Estimates, from a fitted model

Columns: ML-estimated lattice constant a [Å]; ML-estimated bulk modulus [GPa]
In<sub>16</sub>La<sub>9</sub>Br<sub>3</sub> [P6<sub>3</sub>/m] is 10.39 56
LaBi2 [Fd-3m] is 6.47 54
Al<sub>2</sub>B<sub>2</sub>PtO<sub>6</sub>F<sub>2</sub> [I4<sub>1</sub>/amd] is 8.37 140
In<sub>0.686</sub>Pd<sub>0.782</sub>Au<sub>0.4256</sub>Cu<sub>0.1064</sub> [Pm-3m] is 4.599 130
Si<sub>8</sub>Ge<sub>4</sub>Yb [I4/mmm] is 5.820 90
AlTa<sub>4</sub>Se<sub>8</sub> [F-43m] is 10.24 90
P<sub>3</sub>Pd [Pm-3n] is 7.76 120
Cr<sub>2</sub>Sc [P6<sub>3</sub>/mmc] is 5.292 130
WAg<sub>2</sub>MnO<sub>6</sub> [Fm-3m] is 7.14 100
La<sub>3</sub>N<sub>2</sub> [P-3m1] is 3.931 76
SCaSb [P4/nmm] is 4.509 46
LiHoPb [P-6m2] is 5.505 55
PrFe<sub>0.91</sub>Ru<sub>0.09</sub>AsO [P4/nmm] is 3.989 100
La<sub>3</sub>P<sub>5</sub>O [P6<sub>3</sub>/mcm] is 8.87 77
Ca2TiO3F [I4/mmm] is 3.878 110
NaGe<sub>3</sub> [Pm-3m] is 6.284 42
LiF<sub>3</sub>H<sub>2</sub>O [P6<sub>3</sub>/mcm] is 6.59 16
Sc3Ni15BrN9F15 [P63/m] is 6.63 110
FeCsO<sub>2</sub> [R-3m] is 4.940 59
KNa<sub>2</sub>Ti<sub>0.48</sub>Si<sub>11.52</sub>B<sub>3</sub>O<sub>30</sub> [P6/mcc] is 10.84 76
ZnCaAs [I4<sub>1</sub>md] is 4.280 58
NiCs<sub>2</sub> [P6<sub>3</sub>/mmc] is 6.42 10
Ca<sub>3</sub>Na<sub>2</sub>Cl<sub>8</sub> [R-3m] is 7.08 22
RbB<sub>6</sub>F<sub>6</sub> [Pa-3] is 9.73 14